# Properties predicted by machine learning for materials that may not exist (not first-principles results)

amorphous As38Se56Sn6 was studied in ML-r²SCAN with HSE06's shift (remark: a learned potential made the glass; this method failed a lab check), where its predicted Tauc gap equals 1.42 eV.
F$_{6}$LiPtTl (space group P$\bar{3}$1c) was studied in ML-r²SCANh, where its electronic permittivity equals 2.58.
One tantalum and one vanadium atom with their lattice sites swapped in O$_{5}$TaV (space group P2$_{1}$/c) (charge: 0) was studied in ML-r²SCAN, where its energy to exchange two nearby atoms equals 1.58 eV.
Within ML-r²SCAN+D3, amorphous Ga28Se72 (remark: a learned potential made the glass) is found to have a formation energy of -0.35 eV/atom.